None of the values below was calculated or measured; each is a machine-learned estimate of what the named method would yield. Some random noise has been added.

The predicted work of adhesion (energy per area to part the interface into relaxed surfaces, leaving the impurity where the energy is lower) for an interface holding S at 13.2 atoms per nm² between Ag(001) and tetragonal zirconia-type ZrO2(101) (remark: not checked against measurements), using surrogate r2SCAN, is 0.0 J/m2.
Note on a film of Pd(111) on ZnO(11-20) (wurtzite structure) with a sheet density of 1.4e15 O atoms per cm² at the interface (remark: this method failed a lab check: a work of adhesion's change between two substrates): relaxed separation work (lower of the values for leaving the impurity on the film or on the substrate) with surrogate r2SCAN+rVV10 is 0.6 J/m².
Surrogate r2SCAN+rVV10 predicts the work of adhesion (energy per area to part the interface into relaxed surfaces, leaving the impurity where the energy is lower) for the Cu(001)/Sr-ended cubic perovskite-type SrMoO3(001) junction incorporating C at 2.5 atoms per nm² (remark: this method has passed no lab check, and failed one on pairs that react) to be 1.36 J/m2.
Surrogate r2SCAN | the Cr3Ge (A15)/Ge(111) heterointerface hosting substitutional In (remark: an idealized interface) | interfacial dopant segregation energy | about -0.7 eV
